C₁₃H₂₂O₄ (P1̄) | ML-r²SCAN+rVV10 | predicted band-gap energy 4.82 eV
Rh/CdZnTe₂(110) | ML-r²SCAN | interface energy E_int 0.86 J/m²
Sc2ReCo (Fm-3m), (111) surface | ML-r²SCAN | vacuum work function 3.36 eV
Ag₂PbHgSeS₃ (Cm), neutral sulfur monovacancy (V_S), S-rich chemical potentials | ML-r²SCAN+rVV10 | E_form 0.97 eV
(001)-oriented Ba₂GaCu₄Ge₅Pt₄ surface (Pmma) | an ML model of the study of adsorption in HSE06+D4 (starting from r²SCAN's structures) | H adsorption energy (HSE06+D4) -0.13 eV
P6₃/mmc WS₂(0001)/Pnnm FeP₂(001) | ML-r²SCAN+rVV10 (remark: this method failed a lab check) | work of separation 0.58 J/m²
EuCrO4 (I41/a) | ML-r²SCAN | predicted band-gap energy 0.00 eV
Cs₃KCl₄ (Cmmm) | ML-HSE | predicted band-gap energy 6.18 eV
amorphous Co84Y16 | ML-r²SCAN (remark: a learned potential made the glass; the modulus is about 15% above a fully relaxed glass's) | elastic modulus 109 GPa
Ti₃AuC (Cmcm) | ML-r²SCAN | ΔEf -0.69 eV per atom
(130)-oriented Al₂Zn₃Ga₄ surface (Cmcm) | ML-r²SCAN | surface energy 0.66 J/m²
RbYTe₂ (R3̄m) | ML-r²SCAN+rVV10 | bulk modulus B0 31.7 GPa
(112̄3)-oriented LaSc₂O surface (R3̄m) | ML-r²SCAN | surface energy 0.92 J/m²
(112)-oriented CuTa₂O₆ surface (Pmmm) | ML-r²SCAN | surface energy 1.07 J/m²
Al₁₀Ti₂O₁₉ (Cmc2₁) | ML-r²SCAN | static εr 10.6
F4̄3m LiAlSi(100) deposited on R3̄m RbSmO₂(101̄4) | ML-r²SCAN+rVV10 with HSE06 band edges (remark: 4f levels left out) | valence-band offset (film minus the substrate) 3.52 eV
a-Ta₀.₃₇Ga₀.₂₈Zn₀.₂₁In₀.₁₄O₁.₇₆₅ | ML-r²SCAN+rVV10 (remark: a learned potential made the glass) | formation energy relative to the pure elements -2.39 eV per atom
Zr₂Si (I4/mcm), neutral silicon monovacancy (V_Si), Si-rich chemical potentials | ML-r²SCAN | E_form 3.76 eV
amorphous Cu77Zr23 oxide | ML-r²SCAN+rVV10 (remark: a learned potential made the glass) | formation energy relative to the pure elements -1.90 eV per atom
Ti₂Se₃(SeH)₄·5H₂O (C2) | ML-HSE | predicted band-gap energy 2.01 eV
a-Al₀.₆₇Y₀.₂₆La₀.₀₇O₁.₅ | ML-r²SCAN (remark: a learned potential made the glass) | energy of formation (E_form) -3.35 eV per atom
I4₁/a SrAu₂O₄(110) deposited on Pnnm OsP₂(010) | ML-r²SCAN+rVV10 with HSE06 band edges | valence-band offset (film minus the substrate) -0.91 eV
Cu(001)/Y₂SiO₅(001) stack | ML-r²SCAN+rVV10 with HSE06 band edges | Schottky barrier height for electrons 3.19 eV
YTi2Al5 (I4/mmm) | ML-r²SCAN | plasma frequency ωp 3.33 eV